Machine-learning estimates, not calculations

At the ML-predicted r2SCAN+rVV10 level, SiC (111)A (F4̄3m) deposited on CrCl₃ (0001) shows an ideal work of separation of 0.45 J/m².
At the ML-predicted r2SCAN+rVV10 level, P-6m2 ZrTe(11-20) on Im-3m Fe(110) shows an ideal work of separation of 2.53 J/m².
According to ML-predicted r2SCAN+rVV10, Ni₃Se₂ (112̄0) deposited on Fe₃Al₂Si₄ (010) has an ideal work of separation of 3.8 J/m².
At the ML-predicted r2SCAN+rVV10 level, Fd-3m ZnGa2O4(100) on F-43m TaRuSb(100) shows an ideal work of separation of 2.56 J/m².
According to ML-predicted r2SCAN+rVV10, Cmcm ScGe2(010) on Fm-3m TiC(100) has an ideal work of separation of 2.06 J/m².
At the ML-predicted r2SCAN+rVV10 level, Ir₃Si (101) deposited on ZrRu (110) shows an ideal work of separation of 4.85 J/m².
At the ML-predicted r2SCAN+rVV10 level, Ga (100) deposited on Cu (110) shows an ideal work of separation of 2.55 J/m².
According to ML-predicted r2SCAN+rVV10, Pnma LaYO3(100) on F-43m NdPdBi(110) has an ideal work of separation of 1.33 J/m².
At the ML-predicted r2SCAN+rVV10 level, YbSi₂ (112̄0) deposited on Mo₃Al₂C (100) shows an ideal work of separation of 2.88 J/m².
At the ML-predicted r2SCAN+rVV10 level, YIr₂ (110) deposited on Rh (110) shows an ideal work of separation of 5.25 J/m².
At the ML-predicted r2SCAN+rVV10 level, Hf₃Si₂ (110) deposited on Nb₅Ge₃ (110) shows an ideal work of separation of 4.14 J/m².
According to ML-predicted r2SCAN+rVV10, I4/mmm Y2BiO2(001) on Pnma SrSnO3(010) (remark: this method failed a lab check: work of separation) has an ideal work of separation of 3.29 J/m².
According to ML-predicted r2SCAN+rVV10, YPd₃ (100) deposited on Ba₃MgNb₂O₉ (011̄1) (remark: this method failed a lab check: work of separation) has an ideal work of separation of 2.46 J/m².
According to ML-predicted r2SCAN+rVV10, Zr₅Ge₃ (101̄0) deposited on LaSn₃ (110) has an ideal work of separation of 2.56 J/m².
At the ML-predicted r2SCAN+rVV10 level, Ti₂InN (0001) deposited on TiGa₃ (001) shows an ideal work of separation of 4.27 J/m².
At the ML-predicted r2SCAN+rVV10 level, TaSi₂ (101̄0) deposited on PdHg (111) shows an ideal work of separation of 3.07 J/m².
According to ML-predicted r2SCAN+rVV10, WC (112̄0) deposited on monoclinic MoO₂ (010) has an ideal work of separation of 2.55 J/m².
At the ML-predicted r2SCAN+rVV10 level, MoSi₂ (001) deposited on MoSe₂ (0001) (remark: this method failed a lab check: work of separation) shows an ideal work of separation of 0.55 J/m².
According to ML-predicted r2SCAN+rVV10, P63/mmc Pt2B(0001) on F-43m AlSb(111)B (remark: this method failed a lab check: work of separation) has an ideal work of separation of 2.53 J/m².
At the ML-predicted r2SCAN+rVV10 level, Ibam Ti6Ge5(011) on R-3m RbTbS2(10-14) (remark: this method failed a lab check: work of separation) shows an ideal work of separation of 1.31 J/m².
According to ML-predicted r2SCAN+rVV10, PtGe₂ (110) deposited on Tl (101̄0) has an ideal work of separation of 1.02 J/m².
According to ML-predicted r2SCAN+rVV10, YGe₃ (001) deposited on Sc₂C (0001) has an ideal work of separation of 2.63 J/m².
At the ML-predicted r2SCAN+rVV10 level, BaO₂ (001) deposited on AlNbO₄ (201̄) shows an ideal work of separation of 0.45 J/m².
At the ML-predicted r2SCAN+rVV10 level, 6H SiC (0001)B deposited on NaRhO₂ (0001) shows an ideal work of separation of 2.21 J/m².